Estimates, from a fitted model

Columns: ML-estimated E_g [eV]; ML-estimated Young's modulus [gigapascals]; ML-estimated bulk modulus [GPa]
EuHgNiSe 0.89 68 57
CsHoTe2 (R-3m) 2.37 43.7 29.5
Rb2MgZn3Pt3Se8 1.51 42.0 32.5
Mn0.01Cu1.99O 2.24 24.4 114
Cs2TeCl4I2 2.05 17.2 13.6
CuIn0.44Al0.56S2 2.35 81 82
H6Na4Zr 3.44 49.3 29.1
Er2Nb2O7Te 1.91 122 120
CuIn0.9Al0.1O2 2.36 118 154
CoS4Te 1.33 60 33.8
CrO6RbTe2 2.71 62 43.2
CsTb9Te18Zn4 1.10 45.4 33.3
Fe2Te3H6O12 2.68 63 48.0
FeMnO8Re3 1.19 166 165
CuCd2InSe3.4S0.6 1.17 51 53
CrFe2O7Sb (Fd-3m) 1.79 253 212
InSb0.95As0.05 0.16 55 47.3
Ca0.96La0.04SnO3 4.67 213 165
K6S7Sn2 2.90 22.4 19.4
In0.95Mg0.05SeI 2.20 24.3 18.5
BaZn2N2 1.42 133 90
RuSe1.85O0.15 0.90 236 158
AgBiS4Zr 1.30 51 57
InKO8Te2 3.14 76 53